Neural-network predictions for known or invented materials (not calculations)

Formula; Space group; Method; Predicted band gap [eV]
In17AlW3O36; P1; ML-DFT-HSE06; 3.39
Sr3LiTaW2O12; P21/c; ML-DD-r2SCANH with spin-orbit coupling; 5.69
triclinic C₂Na₃O₁₈Sc₃Se₄; P1̄; ML-DFT-HSE06; 5.82
orthorhombic In₃Na₃Se₄Te₈Zn₆; Pmn2₁; ML-DFT-HSE06; 1.76